At the ML-r2SCAN+rVV10 with HSE06 band edges level, LiTaO₃(11−20) covered by Ni(111) shows a Schottky barrier height for electrons of 1.56 eV.
At the ML-r2SCAN+rVV10 with HSE06 band edges level, the cubic TiCoSb(100)/half-Heusler TmNiSb(110) interface (remark: 4f levels left out) shows a VBO (TiCoSb − TmNiSb) of -0.84 eV.